TiAl(001)/Cu3VS4(110) interface
functional: ML-r²SCAN+rVV10 with HSE06 band edges
remark: this method failed a lab check
Schottky barrier height for electrons: 0.54 eV